# Estimates from a network trained on simulations

Task: estimate the ML-r2SCAN result for MgS<sub>2</sub>O<sub>5</sub> (Pbcn).
Answer: κ<sub>min</sub> 1.31 W/mK

Task: estimate the ML-r²SCAN with spin–orbit coupling result for S15H14Al2 (Fdd2).
Answer: magnitude of the conduction-band spin splitting 0.1 meV